Values estimated by a neural network for possibly hypothetical materials:

compound	symmetry	functional	result
Cs4SnGeTe4S2	P1	ML-r²SCAN	low-frequency dielectric constant 7.8
Na3GeTaSi3O12	Ia-3, cubic	ML-r²SCAN	B0 155 GPa